A fitted model's guesses for possibly hypothetical materials

According to ML-r²SCAN+U, RhNi2F8 (space group C2/m) has a mean sound speed of 2.95 km/s. At the ML-r2SCAN level, hexagonal CaCo6P4 (space group No. 187) shows a mean sound speed of 4.53 km/s. According to ML-r2SCAN, triclinic NaZnF6 (space group No. 2) has a mean sound speed of 2.29 km/s. At the ML-r2SCAN level, tetragonal Pt5MnP (space group No. 123) shows a mean sound speed of 2.47 km/s. At the ML-r²SCAN+rVV10 level, SiNi2GeSeS3 (space group P1) shows a mean sound speed of 3.40 km/s. According to ML-r2SCAN, tetragonal Mg3PdHo2 (space group No. 123) has a mean sound speed of 2.31 km/s. According to ML-r2SCAN, orthorhombic LaYCo2 (space group No. 38) has a mean sound speed of 2.12 km/s. According to ML-r2SCAN, triclinic Rb3Fe3Cu2As2O12 (space group No. 1) has a mean sound speed of 2.37 km/s. At the ML-r2SCAN level, orthorhombic TlLiS (space group No. 62) shows a mean sound speed of 1.63 km/s. According to ML-r2SCAN, Ba3SrTi3 (space group P63/mmc) has a mean sound speed of 1.64 km/s. At the ML-r2SCAN level, tetragonal SrMo2Si2 (space group No. 139) shows a mean sound speed of 3.61 km/s. At the ML-r2SCAN level, tetragonal Cu5SnAs (space group No. 123) shows a mean sound speed of 2.34 km/s. At the ML-r2SCAN level, tetragonal MgPt6Ga (space group No. 123) shows a mean sound speed of 2.43 km/s. At the ML-r2SCAN level, monoclinic Mg3Ir3Ti8 (space group No. 11) shows a mean sound speed of 2.99 km/s. According to ML-r2SCAN, cubic Sr3Mg4Rh4 (space group No. 217) has a mean sound speed of 2.64 km/s. According to ML-r2SCAN, BiGaTi2S6 (space group P21/m) has a mean sound speed of 2.70 km/s. According to ML-r2SCAN, hexagonal Ag2Ir3Sn (space group No. 194) has a mean sound speed of 2.20 km/s. According to ML-r2SCAN, cubic Ba6AuRu (space group No. 200) has a mean sound speed of 1.41 km/s. At the ML-r2SCAN level, cubic ErPt (space group No. 221) shows a mean sound speed of 1.86 km/s. At the ML-r2SCAN level, AuP3S9 (space group Cc) shows a mean sound speed of 1.83 km/s. At the ML-r2SCAN level, monoclinic Mg2Nb2O7 (space group No. 12) shows a mean sound speed of 3.33 km/s. At the ML-r2SCAN level, triclinic La3AuRuS7 (space group No. 1) shows a mean sound speed of 2.42 km/s. At the ML-r2SCAN level, NiTl3 (space group P42/mnm) shows a mean sound speed of 1.36 km/s. At the ML-r2SCAN level, La4Al3Ga3Co8Si2 (space group P4/mmm) shows a mean sound speed of 3.16 km/s. At the ML-r2SCAN level, Ba2RhCoN2 (space group Pmmm) shows a mean sound speed of 2.71 km/s. At the ML-r²SCAN+rVV10 level, tetragonal BaBe2As2 (space group No. 139) shows a mean sound speed of 2.94 km/s. According to ML-r2SCAN, orthorhombic Ta3P (space group No. 25) has a mean sound speed of 3.04 km/s. According to ML-r²SCAN+rVV10, rhombohedral SbSiS3 (space group No. 148) has a mean sound speed of 2.22 km/s. According to ML-r2SCAN, monoclinic MgZnGa (space group No. 12) has a mean sound speed of 2.38 km/s. At the ML-r2SCAN level, hexagonal NbCrB (space group No. 189) shows a mean sound speed of 5.38 km/s. According to ML-r2SCAN, Ti3NbAl8 (space group R3m) has a mean sound speed of 5.58 km/s. At the ML-r2SCAN level, cubic Nb3Te4 (space group No. 227) shows a mean sound speed of 2.52 km/s.